Approximate values from a learned model for possibly hypothetical materials (not simulated directly).

Calculations on orthorhombic Mg$_3$Al$_8$Rh$_{17}$Au$_{19}$ in Immm with ML-r²SCAN yield a mean sound speed of 2.22 km/s.